To the reader: each result here is what a machine-learned model estimates the named functional would give, not a calculation or measurement. Some random noise has been added.

Entry for the iron interstitial at the buried interface of tungsten-covered silicon(110) (remark: an idealized interface): surrogate r²SCAN best-site segregation energy (interface minus semiconductor interior) = -2.1 eV.
The table lists the surrogate r²SCAN energy of segregation (dopant at the optimal interface site minus dopant in the semiconductor) for chlorine at an interstitial site at the junction of copper and silicon(001) (remark: an idealized interface) as about -1.7 eV.
The surrogate HSE06 prediction for the binding energy (energy cost of separating the pair) for neutral pair from neutral constituents of S on Si's site next to interstitial Li in zinc-blende SiGe (F-43m, an ordered alloy) is 0.7 eV.
The entry for the hydrogen interstitial at the plane of contact between platinum ditelluride and silicon(110) (remark: an idealized interface) records the surrogate r²SCAN segregation energy (best interface site versus semiconductor bulk, negative values favour pile-up) as -1.7 eV.
For the pair binding energy (neutral pair from neutral constituents, positive = bound) for the As_W–Fe_i pair in tungstenite (tungsten disulfide) (P6_3/mmc), the surrogate HSE06 value is about 1.8 eV.
In this work, the interfacial segregation energy (energy at the preferred interface site, taking the semiconductor interior as zero) for the dysprosium oxide/SiGe(001) heterointerface hosting an interstitial hafnium atom (remark: an idealized interface; a learned potential made the glass) at the surrogate r²SCAN level is -6.53 eV.
For the 1NN complex of platinum on the Mo sublattice with barium substituting for Mo in monolayer molybdenum disulfide (remark: all defects neutral), surrogate HSE06 gives the pairwise binding energy as 2.50 eV.
Modelling a dopant-vacancy complex of composition B2V in diamond-cubic germanium (No. 227) after capturing interstitial fluorine (remark: all defects neutral) with surrogate HSE06, one finds that the interstitial trapping energy is 2.7 eV.
What does surrogate r²SCAN give for the work of separation (relaxed separated slabs minus the joined interface, per unit area, with the impurity on its preferred side) of osmium(0001) on tantalum hemicarbide (01-12) (anti-CdI2 structure) with 6.6 atoms of manganese per square nanometre where the two meet (remark: not checked against measurements)? 4.2 J m⁻².
The entry for a nearest-neighbor Bi_O–Fe_Al pair in alpha-alumina records the surrogate HSE06 pairing energy (positive if bound) for neutral defects as 2.1 eV.
Note that the surrogate r²SCAN relaxed separation energy per unit area for sodium(110) on zirconia(101) (tetragonal zirconia structure) with 5.3 chlorine atoms per square nanometre between them (remark: not checked against measurements) is 0.6 J m⁻².
In surrogate r²SCAN, the work of separation (relaxed separated slabs minus the joined interface, per unit area, with the impurity on its preferred side) associated with the tin(100)/hafnium monosilicide (210) (FeB structure) junction incorporating 1.3e15 sulfur atoms per square centimetre (remark: not checked against measurements) is 0.8 J m⁻².
Q: What is the surrogate HSE06 binding energy E$_{b}$ (neutral pair from neutral constituents, positive if bound) for the complex formed by Zn replacing Si and an Ag interstitial defect (Zn$_{Si}$–Ag$_{i}$) in zinc-blende Si$_{0.5}$Ge$_{0.5}$ (ordered alloy phase)? A: 1.69 eV.
We consider the interface between silver(111) and B-terminated hafnium diboride (0001) (aluminium diboride structure) containing 10.1 atoms/nm² of hydrogen (remark: this method has passed no lab check, and failed one on pairs that react), for which the surrogate r2SCAN+rVV10 work of separation (relaxed, with the impurity staying on whichever surface gives the lower energy) is 1.30 J m⁻².
